Machine-learning estimates for possibly hypothetical materials (not calculations):

When AlPd3Si2 [Imma] is calculated with ML-r2SCAN meta-GGA, the bulk modulus is 156 GPa. We ran ML-r2SCAN meta-GGA on ZrCuIn2 [I4/mmm] and found that its bulk modulus is 99 GPa. When ScWMoN4 [Pmn21] is calculated with ML-r2SCAN meta-GGA, the bulk modulus is 257 GPa. When Ti19AsS36 [P-3m1] is calculated with ML-r2SCAN meta-GGA, the bulk modulus is 41.9 GPa.